orthorhombic Ba3Ni2O5 (No. 71); ML-r²SCAN+U; formation enthalpy: -2.14 eV/atom
orthorhombic NaRhSn (No. 62); ML-r²SCAN; formation enthalpy: -0.34 eV/atom
rhombohedral Ca2Ni6SiB (No. 166); ML-r²SCAN; formation enthalpy: -0.35 eV/atom
orthorhombic PbSeBr2 (No. 33); ML-HSE; formation enthalpy: -0.65 eV/atom
tetragonal MnIr4Al5 (No. 123); ML-r²SCAN; formation enthalpy: -0.90 eV/atom
tetragonal Ni3Ir5 (No. 123); ML-r²SCAN; formation enthalpy: 0.05 eV/atom
Ba6Ho3VCo4Cu7O25 (Cmcm); ML-r²SCAN+U; formation enthalpy: -2.20 eV/atom
orthorhombic La3MoS6 (No. 58); ML-r²SCAN+rVV10; formation enthalpy: -2.10 eV/atom
tetragonal Ba3In2O5Se (No. 123); ML-r²SCAN; formation enthalpy: -2.33 eV/atom
MgCdSb4 (F222); ML-r²SCAN+rVV10; formation enthalpy: -0.11 eV/atom
rhombohedral SrTcF6 (No. 148); ML-r²SCAN+rVV10; formation enthalpy: -3.17 eV/atom
trigonal VGaCu5As2 (No. 162); ML-r²SCAN; formation enthalpy: -0.07 eV/atom